- Cs5OCl2F (Cmc2_1): ML-r²SCAN+rVV10 conduction-band effective mass 0.46 m_0